Estimates for ideal, clean interfaces

{"formula": "zirconium triselenide (001)/neodymium aluminate (10-14)", "xc": "surrogate r2SCAN+rVV10", "ideal work of separation (W_sep) [J m⁻²]": 0.54}
{"formula": "Pm-3n V3Si(100) on Pmmn Ag3Sn(001)", "xc": "surrogate r2SCAN+rVV10", "ideal work of separation (W_sep) [J m⁻²]": 2.61}
{"formula": "Nb5B6 (010)/ZrRu (100)", "xc": "surrogate r2SCAN+rVV10", "ideal work of separation (W_sep) [J m⁻²]": 6.7}
{"formula": "titanium carbide (100)/Ba3Nb2O8 (0001)", "xc": "surrogate r2SCAN+rVV10", "remark": "this method failed a lab check: work of separation", "ideal work of separation (W_sep) [J m⁻²]": 0.37}